Q: What does ML-r2SCAN+U give for Cu3TaO4 (Pnnm)?
A: The largest atomic magnetic moment is 0.70 μB.